# A fitted model's guesses for known or invented materials (not simulated directly)

Q: What does ML-r2SCAN with HSE06 band edges give for V3B2 deposited on Si(110) (remark: this method failed a lab check)?
A: The electron barrier is 0.5 eV.

Task: estimate the ML-r2SCAN with HSE06 band edges result for Cu2Sb deposited on ZnO(000-1) (remark: this method failed a lab check).
Answer: electron barrier 0.4 eV

Task: estimate the ML-r2SCAN with HSE06 band edges result for ZrCr2 on diamond(110) (remark: this method failed a lab check).
Answer: electron barrier 4.1 eV

Q: What does ML-r2SCAN with HSE06 band edges give for WIr deposited on InGaAs2(001) (remark: this method failed a lab check)?
A: The electron barrier is 0.0 eV.

Task: estimate the ML-r2SCAN with HSE06 band edges result for NiSi deposited on SiGe(110) (remark: this method failed a lab check).
Answer: electron barrier 0.7 eV

Task: estimate the ML-r2SCAN with HSE06 band edges result for TiS on AlGaN2(10-10) (remark: this method failed a lab check).
Answer: electron barrier 1.4 eV

Task: estimate the ML-r2SCAN with HSE06 band edges result for Au2Ga deposited on AlGaN2(0001) (remark: this method failed a lab check).
Answer: electron barrier 1.8 eV

Task: estimate the ML-r2SCAN with HSE06 band edges result for Pd2Ge deposited on ZnO(0001) (remark: this method failed a lab check).
Answer: electron barrier 0.2 eV

Task: estimate the ML-r2SCAN with HSE06 band edges result for MgAg deposited on SiGe(110) (remark: this method failed a lab check).
Answer: electron barrier 0.7 eV

Task: estimate the ML-r2SCAN with HSE06 band edges result for WB2 deposited on ZnO(10-10) (remark: this method failed a lab check).
Answer: electron barrier -0.2 eV

Q: What does ML-r2SCAN with HSE06 band edges give for CaSi deposited on ZnO(000-1) (remark: this method failed a lab check)?
A: The electron barrier is -0.1 eV.

Q: What does ML-r2SCAN with HSE06 band edges give for Hf5Ga3 deposited on diamond(111) (remark: this method failed a lab check)?
A: The electron barrier is 4.1 eV.

Task: estimate the ML-r2SCAN with HSE06 band edges result for TaPt3 on Cd2SeTe(001) (remark: this method failed a lab check).
Answer: electron barrier 0.2 eV

Task: estimate the ML-r2SCAN with HSE06 band edges result for Y5Ge3 deposited on β-Ga2O3(100) (remark: this method failed a lab check).
Answer: electron barrier 0.1 eV

Task: estimate the ML-r2SCAN with HSE06 band edges result for Au5Sn deposited on ZnS(110) (remark: this method failed a lab check).
Answer: electron barrier 1.7 eV

Task: estimate the ML-r2SCAN with HSE06 band edges result for YNi3 deposited on GaP(100) (remark: this method failed a lab check).
Answer: electron barrier 0.9 eV